Estimated by a model fitted to DFT

Formula & Space group & System & Theory & Result \\
\hline
ZnSe & - & Hf interstitial carrying total charge +4, zinc-blende & ML-estimated r2SCAN & energy barrier for diffusion (excluding formation) 1.78 eV \\
TiSi2 & Fddd & H on Si moving with a neighbouring V_Si, C54 & ML-r2SCAN & diffusion barrier 0.7 eV \\
cuprite Cu2O & - & diffusing Br interstitials, q = +1 & estimated r2SCAN & activation energy for migration 0.45 eV \\
SiC & - & vacancy-assisted Bi on C sites (with V_C) in charge state -1, 3C & ML-estimated HSE06 & kinetic barrier to long-range diffusion 5.47 eV \\
GaN & P63mc & Mo migration by the vacancy mechanism, wurtzite, on Ga's site, paired with a vacancy of Ga, charge -3 & ML-r2SCAN & migration barrier 2.46 eV \\
θ-Al2O3 & - & I_int in the -1 charge state & ML-HSE06 & migration barrier 1.09 eV \\
GeO2 & - & Pt interstitial with charge +2, rutile & ML-estimated r2SCAN & migration barrier 1.21 eV \\
HfO2 & - & interstitial Si atoms [+2], monoclinic & estimated r2SCAN & long-range migration barrier 2.74 eV \\